Calculated results with some random noise added

Calculations on the N(O)-Sn(Hf) associate in monoclinic HfO2 with approximate HSE06 (remark: some electrons of N_O–Sn_Hf(-3) may be the host's own) yield an E(-1/-3) - E_VBM of 4.96 eV.
Calculations on the Ag(Zn)-Va(O) associate in B4 OZn with approximate HSE06 yield an E(+1/-1) - E_VBM of 1.78 eV.
Calculations on the point defect Sr(Hf) in HfO4Zr (Pc, No. 7) (an ordered alloy) with approximate HSE06 (remark: the host may rearrange around Sr_Hf(+2); the host may rearrange around Sr_Hf(+1)) yield an E(+2/+1) - E_VBM of 0.66 eV.
Calculations on Si on Al's site next to a vacancy of Al in α-Al2O3 (R-3c) with approximate HSE06 (remark: Si_Al–v_Al(+2) can rearrange into a lower defect; the host may rearrange around Si_Al–v_Al(+2); Si_Al–v_Al can rearrange into a lower defect) yield an E(+2/+1) - E_VBM of 0.35 eV.
Calculations on N on O's site next to Si on Ge's site in alpha-quartz GeO2 (P3121) with approximate HSE06 yield an E(+1/0) - E_VBM of 1.77 eV.
With approximate HSE06, we obtain for the B(C)-Si(C) associate in 4H-CSi (P63mc, No. 186) an acceptor ionization energy (0/-1) of 1.95 eV.
With approximate HSE06, we obtain for S on C's site next to Si on C's site in C (Fd-3m) an E(+2/+1) - E_VBM of 2.43 eV.
With approximate HSE06, we obtain for the point defect Zr(Y) in bixbyite O3Y2 an acceptor ionization energy (0/-1) of 5.29 eV.
Calculations on the Be(Al)-Be(Al) associate in w-AlN with approximate HSE06 (remark: the host may rearrange around Be_Al–Be_Al(+1)) yield an E(+1/-1) - E_VBM of 0.26 eV.
Calculations on the P(In)-Va(In) associate in zinc-blende InP (F-43m, No. 216) with approximate HSE06 (remark: P_In–v_In can rearrange into a lower defect) yield an acceptor ionization energy (0/-1) of 0.6 eV.
Calculations on Zn on Cu's site next to Zn on Cu's site in Cu2O (Pn-3m) with approximate HSE06 (remark: the host may rearrange around Zn_Cu–Zn_Cu(-1)) yield an acceptor ionization energy (0/-1) of 2 eV.
With approximate HSE06, we obtain for the Li(Zn)-Li(Zn) associate in GaInO4Zn (P2/m, No. 10) (an ordered alloy) an E(-1/-2) - E_VBM of 1.3 eV.